Within ML-r2SCAN+rVV10, the Pt(111)/V-terminated V₂AlC(0001) interface (remark: this method failed a lab check) is found to have a Wad (capped at 2γ_metal) of 4.12 J/m².

Within ML-r2SCAN+rVV10, the Cu₃Au(111)/Na₂O(110) interface (remark: this method failed a lab check) is found to have a Wad (capped at 2γ_metal) of 1.07 J/m².

Within ML-r2SCAN+rVV10, Na(110) on Al-ended LiAlO2(101) (γ-LiAlO2 structure) (remark: this method failed a lab check) is found to have a Wad (capped at 2γ_metal) of 0.56 J/m².

the TiN(001)/V-terminated V₂AlC(0001) interface was studied in ML-r2SCAN+rVV10 (remark: this method failed a lab check), where its Wad (capped at 2γ_metal) equals 3.00 J/m².

Within ML-r2SCAN+rVV10, Al3Sc(111) on HfO2(111) (baddeleyite structure) (remark: this method failed a lab check) is found to have a Wad (capped at 2γ_metal) of 1.16 J/m².

Within ML-r2SCAN+rVV10, the Ru(0001)/CdF₂(110) interface (remark: this method failed a lab check) is found to have a Wad (capped at 2γ_metal) of 1.28 J/m².

the Tl(0001)/Ni₂Si(101) interface was studied in ML-r2SCAN+rVV10 (remark: this method failed a lab check), where its Wad (capped at 2γ_metal) equals 0.92 J/m².

Within ML-r2SCAN+rVV10, the Cr(110)/B₂O₃(011̄1) interface (remark: this method failed a lab check) is found to have a Wad (capped at 2γ_metal) of 0.82 J/m².

Within ML-r2SCAN+rVV10, the Ru(0001)/OsB₂(110) interface (remark: this method failed a lab check) is found to have a Wad (capped at 2γ_metal) of 4.87 J/m².

Within ML-r2SCAN+rVV10, the Al(001)/AlF₃(112̄0) interface (remark: this method failed a lab check) is found to have a Wad (capped at 2γ_metal) of 0.223 J/m².

Within ML-r2SCAN+rVV10, Pt(111) on TiO2(110) (rutile structure) (remark: this method failed a lab check) is found to have a Wad (capped at 2γ_metal) of 0.98 J/m².

Within ML-r2SCAN+rVV10, the In(101)/Ca-terminated CaSnO₃(010) interface (remark: this method failed a lab check) is found to have a Wad (capped at 2γ_metal) of 0.71 J/m².

Rh(111) on MgTiO3(0001) (ilmenite structure) was studied in ML-r2SCAN+rVV10 (remark: this method failed a lab check), where its Wad (capped at 2γ_metal) equals 1.01 J/m².

Within ML-r2SCAN+rVV10, the Ni(111)/MoB₂(011̄2) interface (remark: this method failed a lab check) is found to have a Wad (capped at 2γ_metal) of 4.01 J/m².

the Li(110)/ZnO(101̄0) interface was studied in ML-r2SCAN+rVV10 (remark: this method failed a lab check), where its Wad (capped at 2γ_metal) equals 1.18 J/m².

Within ML-r2SCAN+rVV10, the Pd(111)/Nb₂C(011̄1) interface (remark: this method failed a lab check) is found to have a Wad (capped at 2γ_metal) of 3.81 J/m².

Within ML-r2SCAN+rVV10, the Ni(111)/LiGaO₂(010) interface (remark: this method failed a lab check) is found to have a Wad (capped at 2γ_metal) of 1.60 J/m².

Within ML-r2SCAN+rVV10, Ag(111) on Li2SiO3(100) (lithium metasilicate structure) (remark: this method failed a lab check) is found to have a Wad (capped at 2γ_metal) of 0.446 J/m².

the V(110)/MgWO₄(010) interface was studied in ML-r2SCAN+rVV10 (remark: this method failed a lab check), where its Wad (capped at 2γ_metal) equals 1.82 J/m².

Within ML-r2SCAN+rVV10, the CuAu(101)/Ti-terminated Ti₂AlN(0001) interface (remark: this method failed a lab check) is found to have a Wad (capped at 2γ_metal) of 2.77 J/m².

Within ML-r2SCAN+rVV10, the CoAl(110)/Ta₂Si(112) interface (remark: this method failed a lab check) is found to have a Wad (capped at 2γ_metal) of 3.91 J/m².

Ta(110) on CdF2(111) (fluorite structure) was studied in ML-r2SCAN+rVV10 (remark: this method failed a lab check), where its Wad (capped at 2γ_metal) equals 1.75 J/m².

Within ML-r2SCAN+rVV10, Bi(0001) on N-ended MoN(11−20) (δ-MoN structure) (remark: this method failed a lab check) is found to have a Wad (capped at 2γ_metal) of 0.419 J/m².

Within ML-r2SCAN+rVV10, the TiAl(101)/BeAl₂O₄(101) interface (remark: this method failed a lab check) is found to have a Wad (capped at 2γ_metal) of 1.78 J/m².